Estimated by a model fitted to DFT

LaNbO₄(221̄)/SnSe₂(0001) junction by surrogate r2SCAN+rVV10 -> separation work 0.45 J m-2
I-42m Cu2CdGeTe4(110) on Fm-3m BaF2(110) by surrogate r2SCAN+rVV10 -> separation work 0.44 J m-2
Fm-3m NaF(100) on I-42d CuGaS2(110) by surrogate r2SCAN+rVV10 -> separation work 0.3 J m-2
I4/mcm W5Si3(101) on C2/m CoGe(100) by surrogate r2SCAN+rVV10 -> separation work 3.52 J m-2